Estimates for ideal, clean interfaces

According to ML-predicted r2SCAN+rVV10, Nb2Se(100) (C2/m) on Yb(111) (Fm-3m) has a work of separation (WoS) of 1.76 J/m2. According to ML-predicted r2SCAN+rVV10, Sr3V2O8(01-12) (R-3m) on CeO2(110) (Fm-3m) has a work of separation (WoS) of 1.24 J/m2. According to ML-predicted r2SCAN+rVV10, SrSb2O6(10-11) (P-31m) on InSe(0001) (P6_3/mmc) has a work of separation (WoS) of 0.32 J/m2. At the ML-predicted r2SCAN+rVV10 level, Pt3Si(11-1) (C2/m) on BeSiN2(100) (Pna2_1) (remark: this method failed a lab check: work of separation) shows a work of separation (WoS) of 3.14 J/m2. At the ML-predicted r2SCAN+rVV10 level, NdCd(100) (Pm-3m) on NaInSe2(01-12) (R-3m) (remark: this method failed a lab check: work of separation) shows a work of separation (WoS) of 2.13 J/m2. According to ML-predicted r2SCAN+rVV10, Bi2Ru2O7(111) (Fd-3m) on MgPSe3(0001) (R-3) (remark: this method failed a lab check: work of separation) has a work of separation (WoS) of 0.64 J/m2. According to ML-predicted r2SCAN+rVV10, Mo(110) (Im-3m) on CuGaS2(110) (I-42d) (remark: this method failed a lab check: work of separation) has a work of separation (WoS) of 2.47 J/m2. According to ML-predicted r2SCAN+rVV10, Ta2C(0001) (P-3m1) on SrTiN2(001) (P4/nmm) (remark: this method failed a lab check: work of separation) has a work of separation (WoS) of 1.23 J/m2. According to ML-predicted r2SCAN+rVV10, TiSi2(010) (Cmcm) on Cu2GeS3(010) (Cc) (remark: this method failed a lab check: work of separation) has a work of separation (WoS) of 2.14 J/m2. According to ML-predicted r2SCAN+rVV10, P4/nmm CaHCl(001) on I4mm BaSrTi2O6(110) [perovskite (100)] has a work of separation (WoS) of 0.69 J/m2. At the ML-predicted r2SCAN+rVV10 level, Im-3m Cr(100) on P-6m2 WC(10-11) shows a work of separation (WoS) of 4.51 J/m2. According to ML-predicted r2SCAN+rVV10, P4/mmm MnGa(001) on Fm-3m Au(100) has a work of separation (WoS) of 3.58 J/m2. According to ML-predicted r2SCAN+rVV10, Fm-3m Ir(110) on P63/mmc TiSe(10-10) has a work of separation (WoS) of 3.82 J/m2. According to ML-predicted r2SCAN+rVV10, Pm-3m SrHg(111) on P63/mmc Hf(10-11) has a work of separation (WoS) of 2.07 J/m2. According to ML-predicted r2SCAN+rVV10, Ir(111) in contact with wolframite-structured InTaO4(−111) (remark: this method failed a lab check: a work of adhesion's change between two substrates) has an interfacial cleavage energy of 1.34 J/m2. According to ML-predicted r2SCAN+rVV10, P63/m Nb3S4(10-10) on P63/mmc Ru(0001) has a work of separation (WoS) of 2.42 J/m2.